Rough figures, taken from calculations and perturbed at random.

We consider P substituting for Ge in plane 2 (site 3, 1 Ge and 3 Si neighbors) at the a-Ti0.33(Si,Ge)0.67/Si0.5Ge0.5 interface, sample 3, for which the approximate r2SCAN (VASP, relaxed) segregation energy E_seg from the bulk is about -0.63 eV.
System: P substituting for Ge in plane 3 (site 2, 3 Ge and 1 Si neighbors) at the a-Ni0.50(Si,Ge)0.50/Si0.5Ge0.5 interface, sample 3; functional: approximate r2SCAN (VASP, unrelaxed); segregation energy E_seg from the bulk: -0.77 eV.
The approximate r2SCAN (VASP, relaxed, k points: 4, spin orbit: False) segregation energy E_seg from the bulk for silicon contacted by amorphous Mo0.33Si0.67 (sample 3) with Sn in place of Si at site 1 of plane 5 (4 neighboring Si atoms) is 0.0 eV.
For the segregation energy E_seg from the bulk of P substituting for Si in atomic plane 4 of the interface between amorphous Ni0.50(Si,Ge)0.50 and Si0.5Ge0.5 (site 1, 4 Si nearest neighbours, sample 3), approximate r2SCAN (VASP, relaxed, k points: 4) yields -0.4 eV.
Note on silicon contacted by amorphous Mo0.33Si0.67 (sample 3) with Sn in place of Si at site 1 of plane 4 (4 neighboring Si atoms): segregation energy E_seg from the bulk with approximate r2SCAN (VASP, relaxed, force limit: 0.01, spin orbit: False) is about 0.2 eV.
The table lists the approximate r2SCAN (Ansatz, on VASP's structure) segregation energy E_seg from the bulk for substitutional C on Si site 7 (7 Ti and 2 Si neighbors) in the film of the amorphous Ti0.62Si0.38/Si contact (sample 1) as about 0.01 eV.
[approximate HSE06 + SOC] The segregation energy E_seg from the bulk for silicon contacted by amorphous Y0.33Si0.67 (sample 4) with As in place of Si at site 1 of plane 1 (4 neighboring Si atoms) is -0.6 eV.
According to approximate HSE06 (Ansatz, unrelaxed, k points: 2), the segregation energy E_seg from the bulk for a substitutional gallium impurity at the amorphous-Co0.50Si0.50-on-Si contact (sample 1, atomic plane 2, Si site 4, first shell of 2 Co and 3 Si) equals -0.6 eV.
When silicon contacted by amorphous Co0.50Si0.50 (sample 2) with P in place of Si at site 2 of plane 4 (4 neighboring Si atoms) is treated with approximate HSE06 + SOC, the segregation energy E_seg from the bulk is about -0.73 eV.
Note that the approximate r2SCAN (Ansatz, on VASP's structure) segregation energy E_seg from the bulk for As for Si in plane 4 (site 2, with 4 Si as neighbours) at a contact of amorphous Co0.50Si0.50 on Si, sample 2 is -0.53 eV.
What does approximate HSE06 + SOC give for the segregation energy E_seg from the bulk of an amorphous Ti0.50Si0.50 contact on Si (wide sample 4) with B in place of the Si atom at site 1 in the film (adjacent to 2 Ti and 4 Si)? -1.27 eV.
The approximate r2SCAN (VASP, relaxed) functional places the segregation energy E_seg from the bulk for sample 3 of the P-doped a-Ti0.50(Si,Ge)0.50-on-Si0.5Ge0.5 contact (dopant on Ge site 4, plane 1, adjacent to 2 Ti and 4 Ge) at about -1.2 eV.
The approximate r2SCAN (VASP, relaxed, force limit: 0.01) prediction for the segregation energy E_seg from the bulk of P for Ge in the film (site 4, with 2 Ti, 3 Ge and 1 Si as neighbours) at a contact of amorphous Ti0.33(Si,Ge)0.67 on Si0.5Ge0.5, sample 4 is -0.5 eV.
For Al for Si in plane 4 (site 1, with 4 Si as neighbours) at a contact of amorphous Ti0.50Si0.50 on Si, sample 11, the segregation energy E_seg from the bulk at the approximate r2SCAN (VASP, relaxed, force limit: 0.01) level of theory is about -0.92 eV.
Using approximate HSE06 + SOC, we find that the segregation energy E_seg from the bulk for a substitutional sulfur impurity at the amorphous-Ti0.62Si0.38-on-Si contact (sample 2, atomic plane 1, Si site 1, first shell of 2 Ti and 5 Si) is -1.54 eV.
For silicon contacted by amorphous Ni0.50Si0.50 (sample 3) with Se in place of Si at site 1 of plane 1 (4 neighboring Si atoms), the segregation energy E_seg from the bulk expected from approximate HSE06 (Ansatz, unrelaxed) is -1.53 eV.
